A fitted model's guesses for possibly hypothetical materials (not first-principles results):

When Si17.1Y11.4Al9.5O55.2N6.8 glass is calculated with an ML model of a learned potential, the mass per unit volume is 3.46 g/cm^3. When Al-Si-Y-O glass (cation ratio Al:Si:Y = 60:26:14) is calculated with an ML model of a learned potential, the mass per unit volume is 3.08 g/cm^3. When aluminum-arsenic-antimony glass (16 at.% Al, 21 at.% As and 63 at.% Sb) is calculated with an ML model of a learned potential, the mass per unit volume is 5.39 g/cm^3. We ran an ML model of a learned potential on aluminum silicon oxynitride glass (Si/(Al+Si) = 0.49, N/(N+O) = 0.14) and found that its mass per unit volume is 2.66 g/cm^3.